We used a machine-learned model to estimate what the named method would give for every value below; these are not calculations or measurements. Some random noise has been added.

The value we adopt for the ML-HSE06 defect-defect binding energy of substitutional H on the O site next to the Cu_N substitutional defect in Si2N2O (Cmc21) (remark: all defects neutral) is 0.1 eV.
The ML-r2SCAN prediction for the dopant segregation energy of the Ga_Si substitutional defect where Pt7Cu (relaxed from COD 9017665) meets Si(110) (remark: an idealized interface) is -0.7 eV.
The ML-r2SCAN prediction for the work of separation (relaxed separated slabs minus the joined interface, per unit area, with the impurity on its preferred side) of the Cu(111)/MgB2(10-11) (aluminium diboride structure) interface after the addition of B at a dose of 3.0e14 cm^-2 (remark: not checked against measurements) is 2.5 J/m².
The predicted neutral-state binding energy for Ti at a site normally held by Cd with Br on the Te sublattice as its nearest neighbour in zinc-blende CdTe, using ML-HSE06, is 0.2 eV.
Checked the ML-r2SCAN impurity-modified work of separation for the Sn(100)-on-Nb2O5(111) (B-type pentoxide structure) interface carrying 1 ML of Cr (remark: not checked against measurements) and got about 1.1 J/m².
For the nearest-neighbour pair of a vacant lattice site and substitutional Zr in germanium (remark: all defects neutral), ML-HSE06 gives the binding energy as 2.7 eV.
The short answer is that the ML-HSE06 binding energy (cost of moving the two defects far apart, all species neutral) for one F atom in place of a host C atom and Cr substituting for C in adjacent positions in the C (Fd-3m) lattice is 6.0 eV.
The entry for an interface between AuSn and Si(001) containing C at an interstitial site (remark: an idealized interface) records the ML-r2SCAN best-site segregation energy as -2.1 eV.
In this work, the relaxed interfacial work of separation for the interface between Pt(111) and B-ended aluminium diboride-type TiB2(0001) containing an amount of F equivalent to 0.22 ML (remark: not checked against measurements) at the ML-r2SCAN level is 1.2 J/m².
ML-HSE06 | the first-neighbour pair formed by substitutional Cl on the Se site and interstitial B in WSe2 (P63/mmc) | pair binding energy (neutral charge states, negative if unbound) | 2.0 eV
Method: ML-HSE06; property: neutral-pair binding energy (positive when the pair is more stable than its separate neutral parts); structure: a vacancy left by a missing Zn atom and Ag at a site normally held by Zn side by side in ZnS; value: 0.3 eV.
If ML-r2SCAN+rVV10 is used for Au(001) on SiO2(110) (rutile structure) with a sheet density of 1.1e15 Cl atoms per cm² trapped beneath the film (remark: this method failed a lab check: a work of adhesion's change between two substrates), the resulting work of separation is 0.6 J/m².
Q: What is the ML-r2SCAN interface segregation energy (referenced to the dopant inside the semiconductor, negative if the best interface site attracts it) for C at a site normally held by Si where TiRu meets Si(001) (remark: an idealized interface)? A: -0.59 eV.
Property: dopant segregation energy (positive if the dopant prefers the semiconductor interior to every interface site); system: an interstitial W atom at the Si(111) face beneath a layer of YIn (remark: an idealized interface); ML-r2SCAN value: -1.1 eV.
ML-HSE06 puts the total binding energy for a cluster of one B and three Be substituted next to a vacancy in Si (Fd-3m) (remark: all defects neutral) at about 5.3 eV.
ML-r2SCAN puts the relaxed film-substrate work of separation for Cr(110) on Pb-ended PbTiO3(100) (tetragonal perovskite structure) with P at 0.81 monolayer coverage where the two meet (remark: not checked against measurements) at 0.2 J/m².
